crystal; space group; theory; estimated band-gap energy [eV]
GaTi4Se8; F-43m; ML-HSE06; 0.8
Li2InGaF6; #44; ML-HSE06; 4.7
GdZn15Te16At3Ru; #4; ML-HSE06; 1.4
CsAg2NbSeS3; #33; ML-G0W0 with spin-orbit coupling; 3.0
Ba2ZnFe3OsO12; #3; ML-HSE06; 1.4
KBa3Al5SiO12Te; C2/m; ML-HSE06; 3.5
Cs2FeRhH6; #164; ML-HSE06; 1.9
SrEu3Mn2S6F4; #15; ML-HSE06; 0.0
HgAs2; #164; ML-HSE06 with spin-orbit coupling; 0.2
PbSc4Ti3O14; #166; an ML model of an optimally tuned hybrid with spin-orbit coupling; 3.8
RbGaBi; C2221; ML-DD-r²SCANH with spin-orbit coupling; 0.7
Te2MoW3I4; #36; ML-HSE06; 1.2
ScAlSiO5; P21/c; ML-HSE06; 6.5
CaHf5Si2N10; #74; ML-HSE06; 1.5
Mg2Be4AlGaP6; #173; ML-HSE06; 1.6
Rb2NaSbCl6; #14; ML-HSEsol; 4.1
MgMnTe2; #160; ML-HSE06; 2.9
Sr2As2Se5; #146; ML-HSE06; 1.9
Yb2HgSe4; #227; ML-HSE06; 0.8
Mg6ZnCo2O9; #93; ML-G0W0 with spin-orbit coupling; 4.1
KLiZnGeP4; #82; ML-DD-RSH-CAM with spin-orbit coupling; 2.3
Be5ZnCd3Te9; P63; ML-HSE06; 2.6
Mn2AlO6; P-31m; ML-HSE06; 0.0
NaBa4B3N6; Im-3m; ML-HSE06; 3.2